Learned estimates of DFT results for possibly hypothetical materials

SrGe in contact with BAs(001) by ML-r²SCAN → interface energy per unit area -0.26 J/m2
Hf2Ga in contact with diamond(111) by ML-r²SCAN → interface energy per unit area 2.46 J/m2
NiSi2 in contact with InGaP2(001) by ML-r²SCAN → interface energy per unit area 0.66 J/m2
MgGa2 on O-terminated diamond(001) by ML-r²SCAN → interface energy per unit area -3.83 J/m2
NiSb2 in contact with β-Ga2O3(001) by ML-r²SCAN → interface energy per unit area 1.47 J/m2
ScH2 in contact with CdSe(0001) by ML-r²SCAN → interface energy per unit area -0.90 J/m2
HfRu in contact with InGaP2(001) by ML-r²SCAN → interface energy per unit area 0.68 J/m2
Ni2B on CdS(10-10) by ML-r²SCAN → interface energy per unit area 1.49 J/m2
YPt2 in contact with α-Ga2O3(0001) by ML-r²SCAN → interface energy per unit area -1.52 J/m2
Sm in contact with AlGaSb2(110) by ML-r²SCAN → interface energy per unit area -2.36 J/m2
Cr3Si in contact with AlSb(110) by ML-r²SCAN → interface energy per unit area 2.02 J/m2
Hf2Ga in contact with Ga2AsSb(001) by ML-r²SCAN → interface energy per unit area 0.28 J/m2
Re2P on InAlAs2(001) by ML-r²SCAN → interface energy per unit area 1.48 J/m2
Ti2Pd in contact with ZnS(110) by ML-r²SCAN → interface energy per unit area -0.03 J/m2
Ta2Co in contact with AlGaN2(0001) by ML-r²SCAN → interface energy per unit area 1.03 J/m2
TiZn3 in contact with InP(001) by ML-r²SCAN → interface energy per unit area 0.30 J/m2